Rough figures, taken from calculations and perturbed at random.

We report the approximate r²SCAN segregation energy (from the interior of GaAs) for the C-on-As substitutional defect at the interface of Al0.5Ga0.5As on (001)-oriented GaAs (areal density 1.56 × 10¹⁴ cm⁻²) as about -0.25 eV.
Approximate r²SCAN puts the segregation energy (from the interior of Si0.75Ge0.25) for interstitial Br at the Si/Si0.75Ge0.25(001) interface (areal density 1.66 × 10¹⁴ cm⁻²) (remark: the alloy is an ordered stand-in) at about 0.02 eV.
The approximate r²SCAN number for the segregation energy (from the interior of Ge) of Te in place of Ge at the interface of GaAs on Ge(001) (0.78×10¹⁴ per cm²) is about -0.27 eV.
The approximate HSE06 data give the segregation energy (from the interior of Ge) for Bi in place of Ge or Si at the interface of Ge on Si(001) (1.69×10¹⁴ per cm²) as -0.1 eV.
Based on approximate r²SCAN, the segregation energy (from the interior of Si) for interstitial F at the Ge/Si(001) interface (areal density 1.69 × 10¹⁴ cm⁻²) is estimated at about -0.2 eV.
When Sb in place of As at the interface of Al0.25Ga0.75As on GaAs(001) (1.56×10¹⁴ per cm²) is treated with approximate r²SCAN, the segregation energy (from the interior of GaAs) is about 0.0 eV.
The approximate r²SCAN segregation energy (from the interior of In0.25Ga0.75N) for the Bi-on-N substitutional defect at the interface of In0.25Ga0.75N on (0001)-oriented GaN (areal density 0.95 × 10¹⁴ cm⁻²) is about 0.04 eV.
When B replacing Al or Ga at the interface of Al0.25Ga0.75As grown on GaAs(001) (areal density 1.56 × 10¹⁴ cm⁻²) is treated with approximate r²SCAN, the segregation energy (from the interior of GaAs) is -0.04 eV.
Density functional theory with approximate HSE06 puts the segregation energy (from the interior of Al0.25Ga0.75As) for the Bi-on-As substitutional defect at the interface of Al0.25Ga0.75As on (001)-oriented GaAs (areal density 1.56 × 10¹⁴ cm⁻²) at -0.11 eV.
